Q: What does ML-PBEsol give for Sr3PdCu [Fmm2, orthorhombic]?
A: The estimated band gap is 0.00 eV.

Q: What does ML-r2SCAN+rVV10 give for Nb (110) bonded to B-terminated ReB2 (0001) (remark: this method failed a lab check)?
A: The work of separation is 5.01 J/m².

Task: estimate the ML-r2SCAN+U result for Al2GeO5 [C2/m, monoclinic].
Answer: bulk modulus 176 GPa

Q: What does an ML model of a dielectric-dependent hybrid + spin-orbit coupling give for the interface of PbHfO3 with Ba0.5Ca0.5SnO3, strained to PbZr0.5Hf0.5O3 (001) (remark: this method failed a lab check)?
A: The hole barrier from the first layer into the second is 1.40 eV.

Q: What does ML-r²SCAN give for ordered Sc0.25Ga0.75N [Cmc2_1, orthorhombic]?
A: The estimated band gap is 2.67 eV.

Q: What does ML-r2SCAN+rVV10 give for NaInSnP2 [R3m, rhombohedral]?
A: The bulk modulus is 40.1 GPa.

Q: What does ML-r2SCAN+rVV10 give for amorphous Si41Ti29B17Ge13 oxide (remark: a learned potential made the glass)?
A: The formation energy is -2.80 eV/atom.

Q: What does ML-r2SCAN+U give for Rb2Fe(HPO3)2 [P-1, triclinic]?
A: The formation energy is -1.93 eV per atom.

Task: estimate the ML-r²SCAN result for Li6Dy2HoB6 [I4_1/acd, tetragonal] (remark: 4f levels left out).
Answer: estimated band gap 0.00 eV

Task: estimate the ML-r²SCAN result for the (2 0 -1) HfMg4SiO8 surface [C2/m, monoclinic].
Answer: ionization energy 6.04 eV

Q: What does ML-r²SCAN give for the (112) surface of CaNi4AsP2 [P4/mmm]?
A: The work function is 4.20 eV.

Task: estimate the ML-r²SCAN result for Na2CdO2 [P2_1/c, monoclinic] (remark: without LO-TO splitting).
Answer: highest zone-center phonon 508 cm⁻¹

Q: What does ML-r2SCAN+rVV10 with HSE06 band edges give for CuZn (110) bonded to SnO2 (101)?
A: The electron barrier is -0.08 eV.

Q: What does ML-r2SCAN+rVV10 with HSE06 band edges give for the rhombohedral IrF3 (10-14)/tetragonal MgH2 (110) heterojunction, lattice match 2?
A: The valence offset (film less substrate) is 1.37 eV.

Q: What does ML-r2SCAN+U give for Mn3In2Sb3O14 [C2/m, monoclinic]?
A: The hole mass is 5.9 m_e.

Q: What does ML-r²SCAN give for amorphous Se0.76H0.24 (density 2.066 g/cm³) (remark: a learned potential made the glass)?
A: The static dielectric constant is 8.9.